crystal  space group  theory  separation of the two highest valence bands in the VBM spin channel [eV]
NbOsO5 (niobium osmium oxide)  P-1  ML-r2SCAN+U  0.065
Cs2CdVBr6  Fm-3m  ML-r2SCAN+U+rVV10  0.069
RhNiV2Ba3O12  Fm-3m  ML-r2SCAN+U  0.006
La3Mo2O10 (lanthanum molybdenum oxide)  P1  ML-r2SCAN+U  1.235